Estimated by a model fitted to DFT

* rhombohedral Sb<sub>2</sub>Te<sub>3</sub>(0001)/orthorhombic Ag<sub>5</sub>SbS<sub>4</sub>(010) junction: estimated r²SCAN+rVV10 ideal work of separation 0.3 J/m2
* orthorhombic Ni<sub>2</sub>Ge(001)/monoclinic MoO<sub>2</sub>(100) junction: estimated r²SCAN+rVV10 ideal work of separation 1.9 J/m2
* bcc Na(100)/hexagonal Ru(0001) junction: estimated r²SCAN+rVV10 ideal work of separation 1.5 J/m2
* Fm-3m Cu(110) on Pnma SrGd2O4(001): estimated r²SCAN+rVV10 (remark: this method failed a lab check: work of separation) ideal work of separation 1.1 J/m2
* orthorhombic Mo<sub>2</sub>C(010)/rhombohedral SmSI(0001) junction: estimated r²SCAN+rVV10 (remark: this method failed a lab check: work of separation) ideal work of separation 0.9 J/m2
* V(110)/SrO-ended SrTiO<sub>3</sub>(001) stack: estimated r²SCAN+rVV10 (remark: this method failed a lab check: a work of adhesion's change between two substrates) ideal work of separation 1.4 J/m2
* orthorhombic LaRh(010)/cubic antiperovskite Ca<sub>3</sub>PN(110) junction: estimated r²SCAN+rVV10 (remark: this method failed a lab check: work of separation) ideal work of separation 0.9 J/m2
* TiN(001) on ZrO2(001) (baddeleyite structure): estimated r²SCAN+rVV10 (remark: this method failed a lab check: a work of adhesion's change between two substrates) ideal work of separation 1.1 J/m2